Machine-learning estimates, not calculations

Task: estimate the surrogate r2SCAN+rVV10 result for hexagonal Hf5Al3N(0001)/cubic Ge(111) (remark: this method failed a lab check: work of separation).
Answer: work of separation W_sep 2.79 J m-2

Task: estimate the surrogate r2SCAN+rVV10 result for orthorhombic Y3Ge4(001)/cubic TmMg(100).
Answer: work of separation W_sep 2.56 J m-2